# Machine-learning estimates

According to ML-r2SCAN+U, Cu2Si2O5 (space group C2/m, No. 12) has an electron band mass of 0.81 mₑ.

At the ML-DFT (r2SCAN) level, SiGe4Te6As4S8 (space group Cc, No. 9) shows an electron band mass of 0.91 mₑ.